# Estimates from a network trained on simulations for real and hypothetical materials

[ML-DFT-r2SCAN] Ba4Ga3Ge (Pmm2), Ba and Ga on each other's sites, charge: 0: antisite pair formation energy (nearby sites) = 2.3 eV
[ML-DFT-r2SCAN] hexagonal AlHf3N2 (P6_3/mmc, hexagonal), Hf_Al + Al_Hf antisite pair, charge: 0: antisite pair formation energy (nearby sites) = 2.7 eV
[ML-DFT-r2SCAN] tetragonal Al2CePd5 (I4/mmm, tetragonal), Pd_Al + Al_Pd antisite pair, charge: 0: antisite pair formation energy (nearby sites) = 1.5 eV
[ML-DFT-r2SCAN] Pd3Te8 (R-3), Pd and Te on each other's sites, charge: 0: antisite pair formation energy (nearby sites) = 1.5 eV
[ML-DFT-r2SCAN] CuSi3S2Se2 (Cmc21), Cu and Si on each other's sites, charge: 0: antisite pair formation energy (nearby sites) = 1.8 eV
[ML-DFT-r2SCAN] tetragonal AlFS (P4/nmm, tetragonal), F_S + S_F antisite pair, charge: 0: antisite pair formation energy (nearby sites) = 2.4 eV
[ML-DFT-r2SCAN] tetragonal BiNb (I4_1md, tetragonal), Nb_Bi + Bi_Nb antisite pair, charge: 0: antisite pair formation energy (nearby sites) = 3.3 eV
[ML-r²SCAN+rVV10] TeN2 (C2/c), N and Te on each other's sites, charge: 0: antisite pair formation energy (nearby sites) = 4.1 eV